Values estimated by a neural network for real and hypothetical materials (not first-principles results):

TiW(100) [bcc (100)]/MgGeAs2(100) / ML-r²SCAN+rVV10 with HSE06 band edges (remark: this method failed a lab check) / electron injection barrier: 0.79 eV
I4/mmm TiAl3(101) on Pm-3m Ca3BiN(110) / ML-r²SCAN+rVV10 with HSE06 band edges (remark: this method failed a lab check) / electron injection barrier: 0.52 eV